# Values estimated by a neural network for materials that may not exist

compound & symmetry & theory & result \\
\hline
MoB(001) on a Ta(110) substrate & - & ML-r2SCAN+rVV10 & minimum atom–atom distance between film and substrate 2.2 angstrom \\
monoclinic ScAl$_{2}$In$_{2}$O$_{7}$ & Cm & ML-DFT (r2SCAN) & magnetic moment per atom 0.00 Bohr magnetons per atom \\
hexagonal TiZr$_{4}$C$_{4}$ & P6$_{3}$/mmc & ML-DFT (r2SCAN) & magnetic moment per atom 0.00 Bohr magnetons per atom \\
tetragonal La$_{2}$SnPt$_{2}$ & P4/mbm & ML-DFT (r2SCAN) & mean interband ε″ (800–2500 nm) 33 \\
hexagonal YPd$_{3}$ & P6$_{3}$/mmc & ML-DFT (r2SCAN) & 44 component of the elastic stiffness tensor in Voigt notation 53 GPa \\
orthorhombic CaNiGe$_{2}$ & Cmcm & ML-DFT (r2SCAN) & spectral reflectance R(λ) at 450 nm 40 % \\
orthorhombic YCu$_{2}$Zn$_{5}$ & Immm & ML-DFT (r2SCAN) & interband contribution to ε$_{2}$ at 5 eV 5.7 \\
monoclinic Cd$_{2}$Bi$_{2}$NiTi$_{3}$O$_{12}$ & C2 & ML-DFT (r2SCAN) & atomization energy per atom 5.2 eV per atom \\
orthorhombic RbNaFeMnSe$_{3}$ & Fddd & ML-hybrid DFT (HSE06) & lowest energy among non-FM spin configurations, referenced to FM -155 meV per magnetic atom \\
trigonal Pd$_{2}$SnS$_{3}$ & P-3m1 & ML-r2SCAN+rVV10 & N(E$_{F}$) with SOC 0.48 per eV per atom \\
tetragonal CaRuPdSi$_{2}$ & I-4m2 & ML-DFT (r2SCAN) & transverse contraction ratio 0.24 \\
monoclinic Fe$_{3}$Cu$_{3}$O$_{8}$ & P2$_{1}$ & ML-DFT (r2SCAN) & calculated density 5.6 g/cm^3 \\
trigonal Cu$_{2}$MnWAg$_{5}$ & P3 & ML-r2SCAN+rVV10 & maximum on-site magnetic moment 4 μB \\
orthorhombic Ga$_{8}$Si$_{3}$As$_{2}$P$_{4}$S$_{7}$ & Cmm2 & ML-hybrid DFT (HSE06) & estimated smallest direct gap 2.1 eV \\
triclinic Sc$_{3}$Si$_{2}$Sb$_{3}$PtO$_{18}$ & P-1 & ML-DFT (r2SCAN) & effective electron mass in the c direction 3 m₀ \\
hexagonal BaCa$_{2}$Lu$_{6}$O$_{12}$ & P-6 & ML-DFT (r2SCAN) & electron polaron effective mass 1.8 m₀ \\